Cu3Au(111)/1L-BiOCl contact
functional: ML-r2SCAN+rVV10 with HSE06 band edges
remark: this method failed a lab check
n-type Schottky barrier: -0.17 eV

ZrC(100)/1L-PtSe2 contact
functional: ML-r2SCAN+rVV10 with HSE06 band edges
remark: this method failed a lab check
n-type Schottky barrier: 0.49 eV